Machine-learning estimates, not calculations

Compound  Theory  Work of separation W_sep [J/m^2]
W(110) [Im-3m] grown on ScAl3(110) [Pm-3m]  surrogate r2SCAN+rVV10  3.6
FeNi3(111) [Pm-3m] grown on LaS(100) [Fm-3m]  surrogate r2SCAN+rVV10  2.2